Rough figures, taken from calculations and perturbed at random.

The free energy of segregation to grain boundaries that approximate DFT (r2SCAN) assigns to Mg in Pd at 650 K is about -0.19 eV.
Note on a PtSeS/PtSTe van der Waals heterostructure (remark: this method failed a lab check: barrier for holes): hole barrier from the lower sheet into the upper with approximate r2SCAN+rVV10 with HSE06 band edges is about 0.8 eV.
The hole barrier from the lower sheet into the upper for MoS2 on ZrNBr (remark: this method failed a lab check: barrier for holes), according to approximate r2SCAN+rVV10 with HSE06 band edges, is -1.2 eV.
If you need the binding energy (positive if they attract) (between neutral defects) for Hf on Al's site next to Sr on La's site in rhombohedral LaAlO3 (R-3c), approximate hybrid DFT (HSE06) gives about 5.36 eV.
The work of separation that approximate r2SCAN+rVV10 assigns to rhombohedral KLuS₂ (101̄4) on a tetragonal KrF₂ (112) substrate is about 0.81 J/m².
For C2/m Ta2Te3(20-1) on Pnma SrCO3(101) (remark: this method failed a lab check: a barrier's change between two metals on one substrate), the hole barrier at the approximate r2SCAN+rVV10 with HSE06 band edges level of theory is about 2.3 eV.
Method: approximate r2SCAN+rVV10 with HSE06 band edges; property: valence offset (film less substrate); structure: the hexagonal MoS₂ (0001)/rhombohedral InSe (0001) heterointerface; value: about -0.19 eV.
The approximate r2SCAN+rVV10 with HSE06 band edges value of the electron barrier from the lower sheet into the upper for a SrFI/WSe₂ van der Waals heterostructure is about 1.5 eV.
We consider the Si₀.₇₅Ge₀.₂₅/Si(110) heterojunction with Te on an interfacial Ge or Si site (1.19×10¹⁴ cm⁻²) (remark: the alloy is an ordered stand-in), for which the approximate hybrid DFT (HSE06) partition energy (inside Si0.75Ge0.25 less inside Si) is about 0.0 eV.
For the free energy of segregation to grain boundaries for the W impurity in Ag at T = 450 K, the approximate DFT (r2SCAN) value is about -0.34 eV.
The approximate hybrid DFT (HSE06) data give the metastable transition level below conduction band (+5/+4) for a Sb_Sn-N_O pair in rutile SnO₂ (No. 136) as about 2.8 eV.
The approximate DFT (r2SCAN) result for the segregation energy at the deepest site of Al in Ni at 650 K is about -0.34 eV.
Within the approximate DFT (r2SCAN) approximation, the shift of the band offsets (Si0.5Ge0.5 less Ge) for substitutional C on Ge or Si sites at the Si₀.₅Ge₀.₅/Ge(001) interface (1.55×10¹⁴ cm⁻²) (remark: the alloy is an ordered stand-in) takes the value 0.0 eV.
With exchange and correlation described by approximate hybrid DFT (HSE06), the binding energy (positive if they attract) (Fermi level at the conduction band's bottom) for a Niᵢ-Bi_Si pair in diamond cubic Si (No. 227) is about 0.0 eV.
We consider a BiOI/HfNI van der Waals heterostructure (remark: unreliable, as it has next to no gap), for which the approximate r2SCAN+rVV10 with HSE06 band edges electron barrier from the lower sheet into the upper is about -1.08 eV.
Applied to bcc V (110) on a tetragonal HfO₂ (100) substrate (remark: this method failed a lab check: work of separation), approximate r2SCAN+rVV10 gives the work of separation as about 2.15 J/m².
